Surrogate-model predictions

| formula | symmetry | system | theory | migration barrier [eV] |
|---|---|---|---|---|
| 4H-SiC | No. 186 | vacancy-mediated manganese diffusion on the carbon sublattice, 1+ charge state | ML-predicted r²SCAN | 5.23 |
| rutile GeO$_2$ | No. 136 | carbon diffusing interstitially, 2+ charge state | ML-predicted r²SCAN | 1.73 |
| zinc-blende ZnSe | No. 216 | cobalt diffusing interstitially, 1+ charge state | ML-predicted r²SCAN | 0.43 |
| monoclinic ZrO$_2$ | No. 14 | molybdenum diffusing interstitially, 1+ charge state | estimated HSE | 2.69 |
| TiO2 | I41/amd | Se migration by the vacancy mechanism, anatase, on O's site, paired with a vacancy of O, charge +2 | estimated r²SCAN | 2.15 |
| diamond-cubic Si | No. 227 | zirconium diffusing interstitially, 1+ charge state | ML-predicted r²SCAN | 2.36 |
| wurtzite GaN | No. 186 | germanium diffusing interstitially, neutral charge state | ML-predicted r²SCAN | 1.2 |
| HfO2 | Pca21 | Se migration by the interstitial mechanism, polar orthorhombic, charge 0 | ML-estimated r²SCAN | 1.03 |
| rhombohedral LaAlO$_3$ | No. 167 | sulfur diffusing interstitially, 2+ charge state | ML-r²SCAN | 1.59 |
| fcc Au | No. 225 | vacancy-mediated silver diffusion on the gold sublattice | ML-r²SCAN | 0.95 |